Estimates from a network trained on simulations for possibly hypothetical materials

interface of YScO3 with PbSnO3 on KTaO3(001) by an ML model of a dielectric-dependent hybrid + spin-orbit coupling (remark: this method failed a lab check) => hole barrier from the first layer into the second -0.52 eV
BaZrO3/Ba0.5Pb0.5ZrO3 on PbHfO3(001) by an ML model of a dielectric-dependent hybrid + spin-orbit coupling (remark: this method failed a lab check) => hole barrier from the first layer into the second -0.90 eV
LaAl0.75Sc0.25O3/SrSnO3 on LaScO3(001) by an ML model of a dielectric-dependent hybrid + spin-orbit coupling (remark: this method failed a lab check) => hole barrier from the first layer into the second 0.67 eV
interface of β-Al1.5In0.5O3 with β-Al0.5In0.25Ga1.25O3 on β-In0.25Ga1.75O3(−201) by an ML model of a dielectric-dependent hybrid + spin-orbit coupling (remark: this method failed a lab check) => hole barrier from the first layer into the second -0.25 eV